## (011) Mo2Bi surface (#11)
ML-r2SCAN results
E_surf: 0.60 J m⁻²

## (101) BiBeAlSe4 surface (#126)
ML-r2SCAN+rVV10 results
E_surf: 0.40 J m⁻²

## (112) Mg4AuGa2 surface (#122)
ML-r2SCAN results
E_surf: 0.78 J m⁻²

## (0001) Ba2N surface (#166)
ML-r2SCAN+D4 results
E_surf: 0.29 J m⁻²

## (10-10) In2O3 surface (#169)
ML-r2SCAN results
E_surf: 1.01 J m⁻²

## (110) PdIn2Se4 surface (#87)
ML-r2SCAN+rVV10 results
E_surf: 0.45 J m⁻²

## (01-15) Y2ThGa3FeSi2 surface (#166)
ML-r2SCAN results
E_surf: 1.22 J m⁻²

## (100) SrYbO3 surface (#14)
ML-r2SCAN results
E_surf: 0.94 J m⁻²

## (151) AlCu4Au3 surface (#65)
ML-r2SCAN results
E_surf: 1.24 J m⁻²

## (010) Ti3MoIr2 surface (#65)
ML-r2SCAN results
E_surf: 2.60 J m⁻²

## (102) ordered Cs0.5K0.5MgHF2 surface (#47)
ML-r2SCAN+rVV10 results
E_surf: 0.58 J m⁻²

## (101) TlIn3Te2I6 surface (#5)
ML-r2SCAN+rVV10 results
E_surf: 0.21 J m⁻²

## TaVPd6 (P4/mmm), (113) surface
ML-r2SCAN+rVV10 results
E_surf: 2.27 J m⁻²

## Sr4Be4Si19 (I-43m), (100) surface
ML-r2SCAN results
E_surf: 1.16 J m⁻²

## MoRu3Rh2W (P2/m), (010) surface
ML-r2SCAN results
E_surf: 2.66 J m⁻²

## (10-10) Ta3W2B12 surface (#191)
ML-r2SCAN results
E_surf: 2.50 J m⁻²

## (110) Ca2Au6Sn surface (#12)
ML-r2SCAN results
E_surf: 0.76 J m⁻²

## (101) Hf2IrMg surface (#51)
ML-r2SCAN results
E_surf: 1.65 J m⁻²

## (110) YScGa8N10 surface (#102)
ML-r2SCAN results
E_surf: 1.44 J m⁻²

## YbNiGe (Pnma), (210) surface
ML-r2SCAN results
E_surf: 1.20 J m⁻²

## Ca3AgAl8 (R3m), (0001) surface
ML-r2SCAN results
E_surf: 0.92 J m⁻²

## (001) Ba4CuMn3 surface (#25)
ML-r2SCAN+rVV10 results
E_surf: 0.31 J m⁻²

## (11-22) Zr3N surface (#182)
ML-r2SCAN results
E_surf: 2.04 J m⁻²

## (102) TaSi31Ge32PdC surface (#121)
ML-r2SCAN results
E_surf: 1.26 J m⁻²

## (01-12) Y3FeSi2 surface (#164)
ML-r2SCAN results
E_surf: 1.12 J m⁻²

## Nd2MgPdO6 (P21/c), (112) surface
ML-r2SCAN results
E_surf: 1.58 J m⁻²

## (013) ScMnAl surface (#74)
ML-r2SCAN results
E_surf: 1.59 J m⁻²

## Na2ScCoSO4F6 (P21), (10-2) surface
ML-r2SCAN results
E_surf: 0.39 J m⁻²

## HgTa2O6 (C2/m), (11-1) surface
ML-r2SCAN+rVV10 results
E_surf: 0.91 J m⁻²

## Zr4NbAu3 (P4/mmm), (110) surface
ML-r2SCAN results
E_surf: 1.61 J m⁻²

## (103) Nd5Ge6Mo3O13 surface (#44)
ML-r2SCAN results
E_surf: 1.05 J m⁻²

## (001) Ba2Mg(BO3)2 surface (#12)
ML-r2SCAN+rVV10 results
E_surf: 0.75 J m⁻²